Machine-learning estimates, not calculations

1. NiSb(10-10) grown on NbB(001): surrogate r2SCAN+rVV10 work of separation 2.31 J/m²
2. ScPt<sub>3</sub>(111) grown on Ta<sub>3</sub>AlC<sub>2</sub>(0001): surrogate r2SCAN+rVV10 work of separation 4.94 J/m²
3. CuPN<sub>2</sub>(110) grown on hexagonal ZnS(10-10): surrogate r2SCAN+rVV10 work of separation 0.81 J/m²
4. Pmn21 WTe2(001) on Pmmm KAuO2(001): surrogate r2SCAN+rVV10 (remark: this method failed a lab check: work of separation) work of separation 0.24 J/m²